Estimates for ideal, clean interfaces

formula; theory; work of separation [J/m²]
BeS (110) (F-43m) covered by Zn2SnO4 (100) (Imma) [spinel (110)]; ML-predicted r2SCAN+rVV10; 1.47